Rough figures, taken from calculations and perturbed at random

Compound	Space group	Case	Theory	Remark	Result
beta-Ga2O3	C2/m	Si substituting for Ga paired with one S atom in place of a host O atom at nearest-neighbour distance	approximate HSE06	S_O–Si_Ga(+7) may not be converged; S_O–Si_Ga(+5) has rearranged away from the named sites; S_O–Si_Ga(+5) may not be converged; the host may rearrange around S_O–Si_Ga(+5); the host may rearrange around S_O–Si_Ga(+7)	+7/+5 thermodynamic level (from VBM) -0.13 eV
wurtzite AlN	-	N at an interstitial site paired with the O-on-N substitution at nearest-neighbour distance	approximate HSE06	O_N–N_i(+2) is lower with its parts further apart; the host may rearrange around O_N–N_i(+2); the host may rearrange around O_N–N_i(+1)	(+2/+1) level measured from the valence band maximum 0.61 eV
β-Si3N4	-	C on N's site next to Mg on Si's site	approximate HSE06	C_N–Mg_Si can rearrange into a lower defect	location of ε(-1/-2) above the valence band edge 2.83 eV
bixbyite Sc2O3	-	substitutional Zr on the Sc site as a nearest neighbour of Zr on the Sc sublattice	approximate HSE06	-	0/-1 charge-state transition energy above the VBM 5.25 eV
α-quartz SiO2	-	C_Si-Ge_Si complex	approximate HSE06	the host may rearrange around C_Si–Ge_Si(-2)	(0/-2) level measured from the valence band maximum 6.66 eV
bulk 2H-WSe2	-	nearest-neighbor pair of a missing W atom and Re replacing a W atom	approximate HSE06	at or just beyond a band edge in HSE06	transition level for +1/0 relative to the VBM 0.18 eV
2H-MoS2	-	complex of F replacing a S atom and substitutional Ta on the Mo sublattice	approximate HSE06	-	0/-1 level relative to the VBM 0.71 eV
α-Al2O3	-	N on O's site next to a vacancy of O	approximate HSE06	at or just beyond a band edge in HSE06	ε(-1/-3) referenced to the valence band edge 7.93 eV
cubic Y2O3	-	vacant O site next to a V_O vacancy	approximate HSE06	-	transition level above valence band (+2/+1) 3.86 eV
4H-SiC	P63mc	Al on Si's site next to vanadium (V, which isn't a vacancy) on Si's site	approximate HSE06 hybrid DFT	-	transition level above valence band (0/-1) 1.99 eV
rhombohedral LaAlO3	-	nearest-neighbor pair of a H_i interstitial and a vacancy on the aluminum site	approximate HSE06	at or just beyond a band edge in HSE06	-2/-4 thermodynamic level (from VBM) 5.28 eV
monoclinic ZrO2	P21/c	substitutional Sc on the Zr site in the first coordination shell of the Ca_Zr substitutional defect	approximate HSE06	the host may rearrange around Ca_Zr–Sc_Zr(0); the host may rearrange around Ca_Zr–Sc_Zr(-1)	transition level above valence band (0/-1) 1.59 eV
zinc-blende GaAs	-	S substituting for As in the first coordination shell of a vacancy on the Ga sublattice	approximate HSE06	-	-1/-2 ionization level above the VBM 0.4 eV
monoclinic HfO2	-	In on Hf's site next to interstitial Li	approximate HSE06	-	ε(+1/0) referenced to the valence band edge 0.54 eV
wurtzite GaN	-	N_i defect immediately neighbouring a single Ge atom replacing Ga	approximate HSE06	-	energy of the +2/+1 transition above the valence band top 1.66 eV
rutile SnO2	-	In_Sn-In_Sn pair	approximate HSE06	-	ε(0/-1) − E_V 1.43 eV
silicon	-	Au_Si substitution paired with a Cr_i interstitial	approximate HSE06	-	(+1/0) level measured from the valence band maximum 0.58 eV
bixbyite In2O3	-	Be at an In site	approximate HSE06	-	ε(0/-1) referenced to the valence band edge 1.05 eV
zinc-blende InP	F-43m	vacancy left by a missing P atom directly beside substitutional Cd on the In site	approximate HSE06	at or just beyond a band edge in HSE06	0/-1 ionization level above the VBM 1.58 eV
cubic BN	-	Si on B's site next to a vacancy of N	approximate HSE06	-	position of the -1/-2 level above the VBM 4.52 eV
HfZrO4	Pc	W on Hf's site, an ordered alloy	approximate HSE06	some electrons of W_Hf(-3) may be the host's own; some electrons of W_Hf(-4) may be the host's own	location of ε(-3/-4) above the valence band edge 5.87 eV
orthorhombic Si2N2O	-	one C atom in place of a host N atom adjacent to C on the N sublattice	approximate HSE06	-	thermodynamic charge transition level (-1/-2) from the valence band 3.68 eV
hafnon, HfSiO4	-	nearest-neighbour pair of Ti at a site normally held by Hf and F substituting for O	approximate HSE06	-	0/-1 ionization level above the VBM 5.92 eV
rutile GeO2	-	Ga at a Ge site paired with a Si atom occupying a Ge site	approximate HSE06	-	location of ε(+1/0) above the valence band edge -0.3 eV
zinc-blende CdTe	-	As on Te's site	approximate HSE06	the host may rearrange around As_Te(+1)	transition level above valence band (+1/-1) 0.26 eV
InGaZnO4	P2/m	Ga vacancy adjacent to one N atom in place of a host O atom, an ordered alloy	approximate HSE06	the host may rearrange around N_O–v_Ga(+2); the host may rearrange around N_O–v_Ga(+1)	transition level above valence band (+2/+1) 1.62 eV
zircon-type ZrSiO4	-	nearest-neighbour configuration of the P-on-Si substitution and P at a site normally held by Si	approximate HSE06	-	ε(0/-2) referenced to the valence band edge 5.62 eV
wurtzite ZnO	-	Sn replacing a Zn atom paired with a H atom at an interstitial site	approximate HSE06	Sn_Zn–H_i(+3) is lower with its parts further apart	+3/+1 ionization level above the VBM 1.64 eV
hexagonal La2O3	P-3m1	F occupying one O site and the La vacancy side by side	approximate HSE06	the host may rearrange around F_O–v_La(0); F_O–v_La can rearrange into a lower defect	0/-2 charge-state transition energy above the VBM 1.22 eV
α-Ge	-	complex of S on the Ge sublattice and C substituting for Ge at nearest-neighbour separation	approximate HSE06	-	ε(+1/0) − E_V 0.04 eV